Estimates from a network trained on simulations for real and hypothetical materials (not simulated directly)

Formula; Space group; Method; Estimated band gap E_g [eV]
trigonal dibarium nitride; P-3m1; ML-r²SCAN+D4; 0.00
orthorhombic AlTeS3; Amm2; ML-r²SCAN+rVV10; 0.00
tetragonal CdZn4Se5; I-4; ML-r2SCAN meta-GGA; 1.65
monoclinic Ba3MgU2O6; C2/m; ML-r²SCAN+rVV10; 0.00
orthorhombic Ca8Si11; Pmc2_1; ML-r2SCAN meta-GGA; 0.00
Cu4Ni3PtS8; P-421m; ML-r2SCAN meta-GGA; 0.00
monoclinic Ru5HN7; P2_1/c; ML-r²SCAN+rVV10; 0.00
triclinic Li2ZrZn3P2O11; P-1; ML-r²SCANh; 5.31
ScIr2Ga; P4/mmm; ML-r2SCAN meta-GGA; 0.00
trigonal AgPbYBr6; P-31c; ML-r²SCAN+rVV10; 3.19
monoclinic Sc2Cr2O7; C2/m; ML-r²SCAN+U; 1.58
Sr5La2Si3C16; Fm-3m; ML-r2SCAN meta-GGA; 0.00
monoclinic Sb2SeS2; P2_1/m; ML-r2SCAN meta-GGA; 1.10
trigonal Ti2Ga4Ni6Ge3; P3m1; ML-r2SCAN meta-GGA; 0.00
orthorhombic AlSiMo2Rh3O12; Amm2; ML-r2SCAN meta-GGA; 0.19
hexagonal Hf2Ta3Ru; P6_3/mmc; ML-r2SCAN meta-GGA; 0.00